Surrogate-model predictions

When cubic YH2(111) on cubic AcH2(111) is calculated with ML-estimated r²SCAN+rVV10, the work per unit area to separate the interface into two free surfaces is 0.79 J/m2.
When cubic C(110) on trigonal CaO2H2(0001) is calculated with ML-estimated r²SCAN+rVV10, the work per unit area to separate the interface into two free surfaces is 0.48 J/m2.
We ran ML-estimated r²SCAN+rVV10 on rhombohedral Ni3C(10-14) on bct In(110) and found that its work per unit area to separate the interface into two free surfaces is 3.16 J/m2.
When hexagonal MoC(10-10) on cubic LaCd(111) is calculated with ML-estimated r²SCAN+rVV10, the work per unit area to separate the interface into two free surfaces is 2.99 J/m2.
When loellingite FeAs2(010) on tetragonal CuInSe2(103) is calculated with ML-estimated r²SCAN+rVV10, the work per unit area to separate the interface into two free surfaces is 0.91 J/m2.
We ran ML-estimated r²SCAN+rVV10 on cubic LaZn(100) on tetragonal BaTiO3(100) (remark: this method failed a lab check: work of separation) and found that its work per unit area to separate the interface into two free surfaces is 3.06 J/m2.
We ran ML-estimated r²SCAN+rVV10 on tetragonal FePt(101) on orthorhombic Cu2GeTe3(010) and found that its work per unit area to separate the interface into two free surfaces is 1.56 J/m2.
We ran ML-estimated r²SCAN+rVV10 on cubic BaZrO3(110) on orthorhombic perovskite NdScO3(001) and found that its work per unit area to separate the interface into two free surfaces is 3.01 J/m2.
We ran ML-estimated r²SCAN+rVV10 on hexagonal Ho(10-10) on rhombohedral Ca2PI(0001) (remark: this method failed a lab check: work of separation) and found that its work per unit area to separate the interface into two free surfaces is 0.5 J/m2.
When Ba(110) in contact with ZrSiO4(101) is calculated with ML-estimated r²SCAN+rVV10 (remark: this method failed a lab check: a work of adhesion's change between two substrates), the reversible work per unit area to separate the interface into two free surfaces is 1.38 J/m2.
When L12 TmIn3(100) on β-Ta2N(10-10) is calculated with ML-estimated r²SCAN+rVV10, the work per unit area to separate the interface into two free surfaces is 2.79 J/m2.
We ran ML-estimated r²SCAN+rVV10 on cubic LaMg(100) on cubic ScAl3(110) and found that its work per unit area to separate the interface into two free surfaces is 2.41 J/m2.